Values estimated by a neural network for known or invented materials:

Rb₃VO₃Se (space group No. 8) by ML-r2SCAN and r2SCAN+rVV10 → static dielectric constant ε_0 6.54